Crystal	Space group	System	Theory	Remark	Result
FeTi6N4	Cmcm	-	ML-DFT-r2SCAN	-	modulus of elasticity in shear 144 GPa
interface of β-Ga1.75In0.25O3 with β-Ga0.75Al1.25O3 on β-Al0.75Ga1.25O3(−201)	-	-	an ML model of a dielectric-dependent hybrid + SOC	this method failed a lab check	ΔE_v (β-In0.25Ga1.75O3 relative to β-Al1.25Ga0.75O3) 0.50 eV
barium gadolinium gold telluride BaGdAuTe3	Cmcm, #63	-	ML-r²SCAN+rVV10	-	electron effective mass m* 0.78 m0
YAg on 4H-SiC(000-1)	-	-	ML-DFT-r2SCAN	-	interfacial energy 1.26 J/m2
La-In-Ru-Pt compound LaIn2Ru4Pt11	Pmmn, #59	-	ML-DFT-r2SCAN	-	estimated band gap E_g 0.00 eV
monolayer PbI2 on Pd(111)	-	-	ML-r²SCAN+rVV10 with HSE06 band edges	this method failed a lab check	Schottky barrier to the conduction band 0.66 eV
scandium zinc sulfide Sc3Zn2S	Immm, #71	-	ML-DFT-r2SCAN	without LO-TO splitting	highest phonon wavenumber at q = 0 (without LO–TO splitting) 301 cm^-1
bismuth niobium fluoride BiNbF10	P-1, #2	(11-1) face, from the bulk band edges	ML-DFT-HSE06	-	valence band maximum below the vacuum level 11.93 eV
krieselite (Al2GeO4F2)	-	N_O	ML-DFT-HSE06	further charges may be stable	(0/-) CTL above the VBM 3.29 eV
Ba2YHO3	P4/nmm, #129	Vac_O	ML-DD-RSH-CAM	further charges may be stable	(+/0) CTL above the VBM 4.37 eV
interface of barium zirconate with Pb0.5Sr0.5TiO3 on LaScO3(001)	-	-	an ML model of a dielectric-dependent hybrid + SOC	this method failed a lab check	ΔE_c (Sr0.5Pb0.5TiO3 relative to BaZrO3) -1.38 eV
melt-quenched amorphous La–Ta–Ba–O (20.1 at.% La, 12.2 at.% Ta, 3.6 at.% Ba and 64.2 at.% O)	-	-	ML-r²SCAN+rVV10	a learned potential made the glass	material density 6.84 g/cm^3
indium arsenide (100) with a dihafnium silicide overlayer	-	-	ML-DFT-r2SCAN	-	interfacial energy 0.38 J/m2
GdTaO4	C2/c	(010) surface	ML-DFT-r2SCAN	-	valence band maximum below the vacuum level 7.71 eV
Mo(110) on SnO2-ended BaSnO3(001) (cubic perovskite structure)	-	-	ML-r²SCAN+rVV10	this method failed a lab check	ideal work of separation (W_sep) 2.76 J/m2
trigonal aluminum phosphate (0001)/trigonal BaMg2Sb2(0001) stack	-	-	ML-r²SCAN+rVV10 with HSE06 band edges	-	ΔE_v (AlPO4 relative to BaMg2Sb2) -4.91 eV